ML-HSE06 hybrid DFT gives a Ni atom occupying a Cu lattice site in Fr2YCuCl6 in No. 225 (remark: further charges may be stable) an acceptor level (0/-) above E_v of 3.63 eV.

ML-r2SCAN+rVV10 with HSE06 band edges predicts that MoS2 monolayer supported on TaN(110) (remark: this method failed a lab check) has an electron Schottky barrier of 0.54 eV.

ML-r2SCAN meta-GGA gives In2Zr4N3 in No. 166 a heat of formation of -1.38 eV/atom.

ML-r2SCAN meta-GGA gives C16H14N2O10 in No. 2 a bulk modulus of 15.2 GPa.